Learned estimates of DFT results (not first-principles results).

| Crystal | Functional | Remark | Electron barrier from the first layer into the second [eV] |
|---|---|---|---|
| junction between KNbO₃ and Sr₀.₅Pb₀.₅Sn₀.₅Ge₀.₅O₃ on a (001) La₀.₅Y₀.₅ScO₃ substrate | an ML model of a dielectric-dependent hybrid+SOC | this method failed a lab check | 0.16 |
| YInO3/NaSbO3 on BaSn0.5Ge0.5O3(001) | an ML model of a dielectric-dependent hybrid+SOC | this method failed a lab check | -2.61 |
| junction between PbSnO₃ and NaTaO₃ on a (001) SrTiO₃ substrate | an ML model of a dielectric-dependent hybrid+SOC | this method failed a lab check | 0.33 |
| junction between β-(AlₓGa₁₋ₓ)₂O₃ (x = 0.75) and β-Al₀.₇₅In₀.₅Ga₀.₇₅O₃ on a (001) β-Ga₂O₃ substrate | an ML model of a dielectric-dependent hybrid+SOC | this method failed a lab check | -1.21 |
| BaTiO3/LaScO3 on Ba0.5Ca0.5Zr0.75Ti0.25O3(001) | an ML model of a dielectric-dependent hybrid+SOC | this method failed a lab check | 2.76 |
| junction between SrSnO₃ and CaHfO₃ on a (001) PrScO₃ substrate | an ML model of a dielectric-dependent hybrid+SOC | this method failed a lab check | 2.59 |
| junction between LaₓY₁₋ₓLuO₃ (x = 0.5) and LaGaₓSc₁₋ₓO₃ (x = 0.5) on a (001) PrScO₃ substrate | an ML model of a dielectric-dependent hybrid+SOC | this method failed a lab check | -0.50 |
| junction between LaAlₓIn₁₋ₓO₃ (x = 0.25) and KTaO₃ on a (001) SrTiO₃ substrate | an ML model of a dielectric-dependent hybrid+SOC | this method failed a lab check | -2.02 |
| junction between SrHfO₃ and BaₓCa₁₋ₓZrO₃ (x = 0.5) on a (001) GdScO₃ substrate | an ML model of a dielectric-dependent hybrid+SOC | this method failed a lab check | -0.82 |
| junction between β-Al₀.₇₅In₀.₅Ga₀.₇₅O₃ and β-AlInₓGa₁₋ₓO₃ (x = 0.5) on a (010) β-Ga₂O₃ substrate | an ML model of a dielectric-dependent hybrid+SOC | this method failed a lab check | 0.08 |
| junction between β-Al₀.₂₅In₀.₅Ga₁.₂₅O₃ and β-Ga₂O₃ on a (010) β-AlGaO₃ substrate | an ML model of a dielectric-dependent hybrid+SOC | this method failed a lab check | 0.39 |
| junction between BaₓPb₁₋ₓTiO₃ (x = 0.5) and SrₓPb₁₋ₓHfO₃ (x = 0.5) on a (001) SrTiO₃ substrate | an ML model of a dielectric-dependent hybrid+SOC | this method failed a lab check | 1.29 |